# Properties predicted by machine learning (not first-principles results)

| Crystal | Symmetry | Theory | low-frequency dielectric constant |
|---|---|---|---|
| ZnGa2SSe3 | P1 | ML-r²SCAN and r²SCAN+rVV10 | 9 |
| MgZn2TeSe2 | P21 | ML-r²SCAN+rVV10 and HSE06 | 8 |
| Mg3ZrTi2N6 | Cmc21 | ML-r²SCANh | 66 |
| NaVMo2O6 | C2/c | ML-r²SCAN+U and HSE06 | 13 |
| Ca3CoN3 | P63/m | ML-r²SCAN+U and HSE06 | 14 |
| Sr3Ca3N4 | I-42m | ML-r²SCAN | 24 |
| Rb15Ti4O24 | P-3m1 | ML-r²SCAN+U and HSE06 | 7 |
| CsO3 | I4/mcm | ML-r²SCAN and HSE06 | 5.4 |
| Sr2Ga2O5 | P21/c | ML-r²SCAN | 10 |
| BaLi2CdS3 | Fm-3m | ML-r²SCAN | 13 |
| NiSb3O6 | P21212 | ML-r²SCAN+U and HSE06 | 17 |
| Sb3TaO7 | P-1 | ML-r²SCAN | 42 |
| BiYO2S | P4mm | ML-r²SCAN | 33 |
| Ca2DyY2TlSe7 | R-3m | ML-r²SCAN and r²SCAN+rVV10 | 16 |
| Mg2NF | I41/amd | ML-r²SCAN | 12 |
| BaSn2O5 | R-3m | ML-r²SCAN | 12 |